Approximate values from a learned model for real and hypothetical materials (not first-principles results)

We ran ML-r²SCAN+rVV10 with HSE06 band edges on Pnma CaSnO3(100) on P-3m1 MgBr2(0001) and found that its valence offset (film less substrate) is 0.21 eV.
When PrAlO₃ (01-12)/Pb₂ZrTiO₆ (110) [perovskite (100)] is calculated with ML-r²SCAN+rVV10 with HSE06 band edges (remark: 4f levels left out), the valence offset (film less substrate) is -0.20 eV.